| formula | symmetry | case | functional | remark | result |
|---|---|---|---|---|---|
| Sc4Te5S | C2/m | - | ML-r2SCAN | - | bulk modulus 38.9 GPa |
| intermetallic YTi2 | No. 13 | - | ML-r2SCAN | without LO-TO splitting | highest zone-center phonon 241 cm⁻¹ |
| strontium nickel oxide (SrNiO2) | No. 12 | (11-2) face, from the bulk band edges | ML-HSE06 | - | ionization energy 4.72 eV |
| lutetium copper oxide (Lu4Cu2O7) | No. 164 | - | ML-r2SCAN | - | static dielectric constant 12.4 |
| Cd2OS | I-42d | S vacancy, in the growth that favours it most | ML-r2SCAN with HSE06 band edges | further charges may be stable | formation energy with Fermi level in mid gap -0.59 eV |
| Ti8Fe8Co3Sn4Rh | Cmmm | - | ML-r2SCAN | - | formation energy -0.26 eV per atom |
| Mn5GePo3 (101) | No. 129 | - | ML-r2SCAN+rVV10 | - | surface energy 0.50 J/m² |
| TiBe3ZnC3O12 | R3c | Mn on Zn's site | ML-HSE06 | further charges may be stable | transition level above valence band (+1/0) 1.30 eV |